Machine-learning estimates for possibly hypothetical materials.

With ML-r²SCAN, we obtain for Ni13Ge3 (space group Pm-3m) an orientation-averaged linear expansion coefficient α(300 K) of 12.0 10⁻⁶/K. Calculations on a neutral missing Se atom in Pa$_4$Pt$_2$As$_2$Se$_3$ (space group R$\bar{3}$m) (selenium-rich environment) with ML-r²SCAN yield a formation energy E$_f$ of 4.12 eV. With ML-RPBE, we obtain for a (100) slab of NdPaO$_4$ (space group Fd$\bar{3}$m) a RPBE adsorption energy of CO of -0.14 eV. With ML-HSE06+SOC, we obtain for an InAs$_{0.3125}$P$_{0.6875}$/indium phosphide heterostructure, (001) orientation, at the in-plane lattice constant of InP$_{0.875}$Sb$_{0.125}$ (remark: this method failed a lab check) a valence band lineup (InAs$_{0.3125}$P$_{0.6875}$ measured from InP) of 0.12 eV.